Neural-network predictions

Calculations on Th8CrNi7Hg4 [C2] with ML-DFT (r2SCAN) yield a B0 of 92 GPa.

With ML-DFT (r2SCAN), we obtain for crystalline Mo3W on an a-Al2O3 substrate (remark: a learned potential made the glass) an unrelaxed work of separation of 2.1 J/m².

Calculations on a vacant Sb site (Va_Sb) in CaK6Sb3Se9 [P42/m] (at the allowed chemical potentials that minimize its formation energy) with ML-r²SCAN+rVV10 with HSE06 band edges (remark: further charges may be stable) yield a formation energy ΔEf with the Fermi level at the center of the bandgap of 1.2 eV.

With ML-r²SCAN+rVV10, we obtain for RbPH [P21/m] an effective mass of holes of 1.5 m₀.